Sb(0001) on a Zr-ended SrZrO$_3$(101) (orthorhombic perovskite type) substrate by ML-r2SCAN+rVV10 (remark: this method failed a lab check) => work of separation 0.41 J/m²
glassy Fe$_{0.7}$H$_{0.3}$ (mass density 2.133 g cm⁻³) by ML-r2SCAN+rVV10 (remark: a learned potential made the glass) => Young's modulus 165 GPa